P-3m1 Nd2O3(0001) on R-3m YOF(01-12), fit 2 | ML-r2SCAN+rVV10 with HSE06 band edges (remark: 4f levels left out) | VBO (Nd2O3 − YOF) 0.75 eV
amorphous Ge39Ga34Se27 | ML-r2SCAN+rVV10 (remark: a learned potential made the glass) | ΔEf -0.18 eV per atom
Al1 Sc1 Zn1 Zr1 (P4mm), V_Zn^×, Zn-rich growth conditions | ML-r2SCAN | defect formation enthalpy ΔHf 1.54 eV
amorphous SiO2/HfO2 with an oxide layer of 75% Lu and 25% In | ML-r2SCAN (remark: a learned potential made the glass; this method failed a lab check; the HfO2 is largely crystalline) | Vth change -0.193 V
CaSn2Pb2Se5 (C2/c) | ML-HSE06 | ε_inf 15.7
Ga1 S3 Y1 (Pnma) | ML-HSE06 | estimated band gap 2.87 eV
Ge2 N6 Na4 Sr3 (C2/m) | ML-r2SCAN | CBM effective mass 0.29 m₀
Hf/Ge(111) interface | ML-r2SCAN | interfacial energy γ -1.01 J/m2